Approximate values from a learned model

Within ML-r²SCAN+rVV10, bilayer TiSiO3 (remark: this method failed a lab check) is found to have a work of separation of 0.34 J/m².
Within ML-r²SCAN, LiNb2O4(AsO4) (P21/c) is found to have a shear modulus of 49 GPa.
Within ML-r²SCAN+rVV10, a-Mg–Ti–Bi–O (18.1 at.% Mg, 16.9 at.% Ti, 5.2 at.% Bi and 59.8 at.% O) (remark: a learned potential made the glass) is found to have a formation energy of -2.9 eV/atom.
Ca3Fe2As4P6O30 (C2/m) was studied in ML-r²SCAN (remark: without LO-TO splitting), where its highest zone-center phonon equals 1219 cm-1.